Properties predicted by machine learning for materials that may not exist (not first-principles results)

crystal, space group, system, theory, diffusion barrier [eV]
trigonal CsSnSb, "P3m1, no. 156", "interstitial Sb diffusion, path: the easiest", ML-r2SCAN+rVV10 on a learned potential's paths, 0.30
hexagonal promethium sesquioxide, -, "O diffusion via vacancies, ion charge: 2, path: the easiest", ML-r2SCAN on a learned potential's paths, 0.55
monoclinic ordered Hf₀.₅Ti₀.₅S₃, "Pm, no. 6", "interstitial S diffusion, path: the easiest", ML-r2SCAN+rVV10 on a learned potential's paths, 0.59
rhombohedral zinc metasilicate (ZnSiO₃), "R3̄, no. 148", "Zn diffusion via vacancies, ion charge: 2, path: the easiest", ML-r2SCAN on a learned potential's paths, 0.50